Machine-learning estimates, not calculations

- 4H-SiC, C-site Ru next to C-site Cl: ML-estimated HSE06 (remark: shallow levels aren't counted) (1+/2+) thermodynamic transition level below the conduction band edge 1.09 eV
- zinc-blende ZnSe [F-43m, no. 216], Zn vacancy defect next to Se-site O: ML-estimated HSE06 (remark: shallow levels aren't counted) (1-/0) thermodynamic transition level below the conduction band edge 1.79 eV
- rhombohedral LaAlO3 [R-3c], As on Al's site next to C on La's site: ML-predicted HSE06 (remark: shallow levels aren't counted) (5-/3-) thermodynamic transition level below the conduction band edge 0.4 eV
- w-AlN, C in an interstitial position next to Al-site B: ML-predicted HSE06 (remark: shallow levels aren't counted) (0/1+) thermodynamic transition level below the conduction band edge 2.93 eV
- bixbyite In2O3, In-site Zr next to In-site Sc: ML-predicted HSE06 (remark: shallow levels aren't counted) (1+/2+) thermodynamic transition level below the conduction band edge 2.5 eV
- m-HfO2, O-site S next to Hf-site Re: ML-HSE06 (remark: shallow levels aren't counted) (1+/2+) thermodynamic transition level below the conduction band edge 3.22 eV
- 2H-WSe2, F in an interstitial position next to a Se-on-W antisite: ML-estimated HSE06 (remark: shallow levels aren't counted) (1-/0) thermodynamic transition level below the conduction band edge 1.37 eV
- diamond cubic Si, vanadium in an interstitial position next to O in an interstitial position: ML-estimated HSE06 (remark: shallow levels aren't counted) (0/1+) thermodynamic transition level below the conduction band edge 0.04 eV
- beta-Ga2O3 [C2/m], interstitial Ga next to interstitial Li: ML-estimated HSE06 (remark: shallow levels aren't counted) (0/2+) thermodynamic transition level below the conduction band edge 0.05 eV
- theta-Al2O3 [C2/m], In on Al's site next to P on O's site: surrogate HSE06 (remark: shallow levels aren't counted) (3+/4+) thermodynamic transition level below the conduction band edge 6.21 eV
- BN [F-43m, no. 216], B-site Zr next to B-site Ta: ML-estimated HSE06 (remark: shallow levels aren't counted) (1-/0) thermodynamic transition level below the conduction band edge 0.89 eV
- zircon-type HfSiO4, vanadium in an interstitial position next to Si-site C: surrogate HSE06 (remark: shallow levels aren't counted) (3-/2-) thermodynamic transition level below the conduction band edge 0.64 eV
- zinc-blende GaP, Ga-site W next to Ga-site Si: estimated HSE06 (remark: shallow levels aren't counted) (0/1+) thermodynamic transition level below the conduction band edge 0.69 eV
- 2H-MoS2, Li in an interstitial position next to a Mo vacancy defect: ML-estimated HSE06 (remark: shallow levels aren't counted) (2-/1-) thermodynamic transition level below the conduction band edge 0.62 eV
- hexagonal GaN, C in an interstitial position next to Ga-site Cu: ML-estimated HSE06 (remark: shallow levels aren't counted) (1+/2+) thermodynamic transition level below the conduction band edge 3.16 eV
- hexagonal La2O3, La-site Ge next to La-site B: ML-estimated HSE06 (remark: shallow levels aren't counted) (3+/4+) thermodynamic transition level below the conduction band edge 5.14 eV
- monoclinic ZrO2 [P21/c], C on O's site next to interstitial Na: surrogate HSE06 (remark: shallow levels aren't counted) (1-/4+) thermodynamic transition level below the conduction band edge 2.48 eV
- anatase TiO2 [I41/amd, no. 141], Ti vacancy defect next to Ti-site B: estimated HSE06 (remark: shallow levels aren't counted) (0/1+) thermodynamic transition level below the conduction band edge 2.73 eV
- wurtzite BeO [P63mc, no. 186], vanadium in an interstitial position next to Be-site Li: ML-HSE06 (remark: shallow levels aren't counted) (4-/2-) thermodynamic transition level below the conduction band edge 0.05 eV
- α-CaF2, Ca-site Sr next to F-site Se: ML-predicted HSE06 (remark: shallow levels aren't counted) (1-/0) thermodynamic transition level below the conduction band edge 5.12 eV
- zinc-blende InP, P-site Ga next to P-site F: ML-estimated HSE06 (remark: shallow levels aren't counted) (1+/2+) thermodynamic transition level below the conduction band edge 1.02 eV
- rutile GeO2 [P42/mnm], Ta on Ge's site next to Zn on Ge's site: ML-estimated HSE06 (remark: shallow levels aren't counted) (0/1+) thermodynamic transition level below the conduction band edge 3.35 eV
- InGaZnO4 [P2/m], Li on Ga's site next to Sn on In's site, an ordered alloy: ML-estimated HSE06 (remark: shallow levels aren't counted) (1+/2+) thermodynamic transition level below the conduction band edge 2.97 eV
- diamond-cubic Ge, Na in an interstitial position next to a substitutional S dopant: ML-estimated HSE06 (remark: shallow levels aren't counted) (1-/1+) thermodynamic transition level below the conduction band edge 0.03 eV